Machine-learning estimates, not calculations

With surrogate HSE06, we obtain for Ti on Ga's site next to Zn on Ga's site in crystalline InGaZnO4, with Ga and Zn ordered in rows (remark: shallow levels aren't counted) a (+1/0) level measured from the valence band maximum of 0.25 eV.
Calculations on a complex of an As_Si substitution and a Na atom at an interstitial site in α-quartz SiO2 (P3221) with ML-predicted HSE06 (remark: shallow levels aren't counted) yield a transition level above valence band (+2/+1) of 2.86 eV.
Calculations on Na_i in charge state +1 in tetragonal ZrO2 with ML-predicted r2SCAN yield a kinetic barrier to long-range diffusion of 1.97 eV.
With ML-estimated HSE06, we obtain for Ga on W's site next to Mo on W's site in bulk 2H-WS2 a binding energy of the neutral pair of -0.07 eV.
With surrogate HSE06, we obtain for an extra, interstitial Cu atom beside Ba at a C site in cubic diamond (C) (remark: shallow levels aren't counted) a ε(0/-1) referenced to the valence band edge of 2.46 eV.
With ML-r2SCAN, we obtain for Cd(Ta) diffusing via V(Ta) in TaC (rock-salt) a hopping barrier for long-range diffusion of 4.56 eV.
Calculations on La on Hf's site next to Mn on Hf's site in Hf0.5Zr0.5O2 in hafnia's polar orthorhombic form, with Hf and Zr in alternate (001) planes with ML-predicted HSE06 yield a complex binding energy for total charge -4 of -0.22 eV.
Calculations on a complex of an arsenic atom occupying a carbon site and the silicon vacancy in 4H-SiC with ML-estimated HSE06 yield a neutral complex dissociation energy of 4.85 eV.
With ML-HSE06, we obtain for interstitial Cu and one Zr atom in place of a host Al atom side by side in alpha-Al2O3 (R-3c) a binding energy, neutral complex from neutral partners of 2.14 eV.
Calculations on a nearest-neighbor pair of a chromium atom at an interstitial site and lithium at a zinc site in wurtzite ZnO with surrogate HSE06 yield a binding energy with pair and constituents neutral of 3.32 eV.
With ML-predicted HSE06, we obtain for a vacancy of Ga next to interstitial C in beta-Ga2O3 (C2/m) (remark: shallow levels aren't counted) a transition level above valence band (+1/0) of 1.57 eV.
With surrogate r2SCAN, we obtain for substitutional H on the Ni sublattice diffusing with a Ni vacancy in NiSi2 (Fm-3m) (fluorite-type) a long-range migration barrier of 1.9 eV.
With surrogate HSE06, we obtain for interstitial Co beside Mg substituting for Hf in monoclinic HfO2 (remark: shallow levels aren't counted) a thermodynamic +2/+1 level above the valence band of 0.13 eV.
Calculations on a Co atom at an interstitial site beside Sb substituting for Si in diamond cubic Si (Fd-3m) with ML-HSE06 yield an equilibrium binding energy at the valence band's top of -0.46 eV.
With ML-predicted HSE06, we obtain for the Y_Hf substitutional defect and the Ta-on-Si substitution on neighbouring sites in hafnon, HfSiO4 (remark: shallow levels aren't counted) a CBM-referenced depth of ε(+1/0) of 7.18 eV.
With estimated HSE06, we obtain for C on Sb's site next to Sb on Ga's site in zinc-blende GaSb (remark: shallow levels aren't counted) a transition level above valence band (0/-1) of 0.59 eV.